Rough figures, taken from calculations and perturbed at random.

Density functional theory with approximate r2SCAN (VASP, relaxed) puts the segregation energy E_seg from the bulk for Se substituting for Si in the amorphous Ti₀.₅₀(Si,Ge)0.50 film of a contact to Si₀.₅Ge₀.₅ (sample 4, site 2, 5 Ti and 2 Si neighbors) at -1.8 eV.
Using approximate DFT-HSE06, we find that the (-1/-2) CTL below the CBM for boron substituting for silicon adjacent to lanthanum substituting for hafnium (B_Si–La_Hf) in tetragonal HfSiO₄ (hafnium(IV) silicate) (I4₁/amd, no. 141) is about 4.7 eV.
For iridium-vacancy-assisted migration of iridium-site magnesium in Ir (iridium), we find the approximate DFT-r2SCAN diffusional activation energy to be 4.75 eV.
For Ga substituting for Si in atomic plane 5 of the interface between amorphous Ti₀.₃₃(Si,Ge)0.67 and Si₀.₅Ge₀.₅ (site 1, coordinated by 1 Ge and 3 Si, sample 4), the approximate HSE06 + SOC segregation energy E_seg from the bulk is about -0.30 eV.
Q: What is the approximate DFT-r2SCAN interfacial segregation energy relative to bulk Si₀.₇₅Ge₀.₂₅ for Si₀.₇₅Ge₀.₂₅ on (001) Si with Zn substitution for either Ge or Si at the interface (1.69×10¹⁴ per cm²) (remark: the alloy is an ordered stand-in)? A: -0.02 eV.
For a hexagonal InGaO₃(101̄2)/cubic ScPtSb(110) junction, we find the approximate r2SCAN+rVV10 with HSE06 band edges conduction band offset of the film with respect to the substrate to be -1.6 eV.
Within approximate DFT-HSE06, the 3D migration barrier for vanadium migration by the interstitial mechanism in ZnTe (F-43m, zinc-blende, charge 0, unpaired electrons: 3) (remark: The search reached its limit of time before it had tried every likely hop, so a lower path is likelier than usual; In r2SCAN, at the highest saddle, a mostly filled level lies 0.31 eV above the host's conduction edge, so with that method's gap the defect may not hold this charge there; If the spin changes on the way, to 5 unpaired electrons, the barrier in r2SCAN could be as low as 0.73 eV; If the spin changes on the way, to 5 unpaired electrons, the barrier in HSE06 could be as low as 0.82 eV) comes to 1.54 eV.
We report the approximate DFT-r2SCAN interfacial segregation energy (Si bulk reference) for Si₀.₅Ge₀.₅ on (110) Si with Pb substitution for either Ge or Si at the interface (1.19×10¹⁴ per cm²) (remark: the alloy is an ordered stand-in) as about 0.0 eV.
Within approximate r2SCAN+rVV10 with HSE06 band edges, the conduction band offset of the film with respect to the substrate for a cubic GaN(110)/orthorhombic SrSi₆N₈(110) junction comes to about -1.84 eV.
The approximate r2SCAN+rVV10 with HSE06 band edges prediction for the conduction band offset of the top layer with respect to the bottom layer of a MoS₂/In2Se3-tet heterobilayer is -0.5 eV.
The approximate r2SCAN+rVV10 with HSE06 band edges number for the Schottky barrier Φ_p of cubic LaCd(111)/monoclinic Nb₂O₅(100) (remark: this method failed a lab check: a barrier's change between two metals on one substrate) is about 3.9 eV.
In the approximate PBE0 description of nitrogen substituting for oxygen adjacent to titanium substituting for magnesium (N_O–Ti_Mg) in MgO (magnesium monoxide), the (+2/+1) CTL above the VBM is about 0.56 eV.
Q: What is the approximate DFT-HSE06 highest saddle-point energy for solute jumps for C migration by the vacancy mechanism in TiO2 (I41/amd, anatase, on O's site, paired with a vacancy of O, charge 0)? A: 1.12 eV.
Our approximate r2SCAN (Ansatz, on a learned potential's structure, mesh ang: 32) estimate of the energy of segregation per defect for a Σ9(221) GB in molybdenum containing a monovacancy at the large-volume site is about 0.2 eV.
Applied to chlorine substituting for sulfur adjacent to niobium substituting for molybdenum (Cl_S–Nb_Mo) in molybdenite (moly disulfide) (P6₃/mmc, no. 194), approximate DFT-r2SCAN gives the pair binding energy (positive means attraction) for Cl_S× + Nb_Mo′ → (Cl_S–Nb_Mo)′ as 0.39 eV.
